hexagonal IrMg₃Cu₂ (P6₃/mmc, no. 194) was studied in ML-r2SCAN, where its predicted band gap equals 0.00 eV.
Within ML-r2SCAN, monoclinic Mn₂PaCeP₄N₁₂ (C2/c, no. 15) is found to have a predicted band gap of 0.42 eV.
monoclinic Mn₉Ca₄O₁₇ (C2, no. 5) was studied in ML-r2SCAN, where its predicted band gap equals 0.66 eV.
tetragonal GaIn₄Mg₃Au₂ (P4̄m2, no. 115) was studied in ML-r2SCAN, where its predicted band gap equals 0.00 eV.
Rh3IrZn4 (Pmmm) was studied in ML-r2SCAN, where its predicted band gap equals 0.00 eV.
orthorhombic Ni₂ScLa (Amm2, no. 38) was studied in ML-r2SCAN, where its predicted band gap equals 0.00 eV.
Within ML-r²SCAN+rVV10, hexagonal Al₃ScC₃ (P6₃/mmc, no. 194) is found to have a predicted band gap of 0.28 eV.
Nd(BrO3)3 (P21/c) was studied in ML-r2SCAN (remark: 4f levels left out), where its predicted band gap equals 4.50 eV.